Surrogate-model predictions

Within estimated r2SCAN+rVV10, MgCu2(110)/CdSnP2(110) (remark: this method failed a lab check: work of separation) is found to have a work of separation of 2 J/m^2.

Within estimated r2SCAN+rVV10, C2/m Ni3Sn4(100) on Fm-3m YSe(100) is found to have a work of separation of 1.9 J/m^2.

Within estimated r2SCAN+rVV10, Mo3Ga(100)/Mn2Au(001) is found to have a work of separation of 3.9 J/m^2.

Within estimated r2SCAN+rVV10, InGaAs2(001) [zincblende (100)]/ThOTe(001) is found to have a work of separation of 0.5 J/m^2.

Cu(110)/SnNb2O6(100) was studied in estimated r2SCAN+rVV10 (remark: this method failed a lab check: work of separation), where its work of separation equals 0.9 J/m^2.

BaSnF6(11-20)/tetragonal HfO2(001) was studied in estimated r2SCAN+rVV10, where its work of separation equals 1.4 J/m^2.

CaIn2P2(0001)/NaInSe2(10-11) was studied in estimated r2SCAN+rVV10, where its work of separation equals 1.1 J/m^2.

Within estimated r2SCAN+rVV10, Fe(110)/Ag3Sn(100) is found to have a work of separation of 2.8 J/m^2.

PdCoO2(01-12)/BeSiN2(010) was studied in estimated r2SCAN+rVV10 (remark: this method failed a lab check: work of separation), where its work of separation equals 1.6 J/m^2.

I4/mmm NbPd3(101) on R-3m Bi(01-15) was studied in estimated r2SCAN+rVV10, where its work of separation equals 2.5 J/m^2.

Ag(111)/Si2N2O(010) was studied in estimated r2SCAN+rVV10 (remark: this method failed a lab check: work of separation), where its work of separation equals 1.2 J/m^2.

Within estimated r2SCAN+rVV10, RhSi(111)/Sb2Te3(0001) (remark: this method failed a lab check: work of separation) is found to have a work of separation of 1.3 J/m^2.

Within estimated r2SCAN+rVV10, LaB6(111)/InF3(0001) (remark: this method failed a lab check: work of separation) is found to have a work of separation of 0.9 J/m^2.

Pt(100)/Zr2InN(0001) was studied in estimated r2SCAN+rVV10, where its work of separation equals 6.6 J/m^2.

Sr(111) on TaC(001) (rock salt structure) was studied in estimated r2SCAN+rVV10 (remark: this method has passed no lab check, and failed one on pairs that react), where its work of separation equals 1.5 J/m^2.

Fd-3m LaRh2(111) on P6/mmm ZrB2(0001) was studied in estimated r2SCAN+rVV10, where its work of separation equals 4.6 J/m^2.

TiN(001) on top of Ta2Si(112) was studied in estimated r2SCAN+rVV10 (remark: this method has passed no lab check, and failed one on pairs that react), where its work of separation equals 2.7 J/m^2.

Fddd TiGe2(111) on P-31c Ti3O(10-10) was studied in estimated r2SCAN+rVV10, where its work of separation equals 3.2 J/m^2.

Within estimated r2SCAN+rVV10, Fm-3m Al(110) on Pnma PdSi(101) is found to have a work of separation of 2.2 J/m^2.

MoSi2(101)/ThRh3(100) was studied in estimated r2SCAN+rVV10, where its work of separation equals 5 J/m^2.

Within estimated r2SCAN+rVV10, Ta3Al2C(110)/W5Si3(100) is found to have a work of separation of 3.7 J/m^2.

Within estimated r2SCAN+rVV10, ZrTe(10-11)/PtSn2(110) is found to have a work of separation of 1.9 J/m^2.

Within estimated r2SCAN+rVV10, CoSi2(111)/FeAl6(001) is found to have a work of separation of 2.8 J/m^2.

Within estimated r2SCAN+rVV10, AlB2-type YSi2(10-11)/BaCO3(001) (remark: this method failed a lab check: work of separation) is found to have a work of separation of 0.5 J/m^2.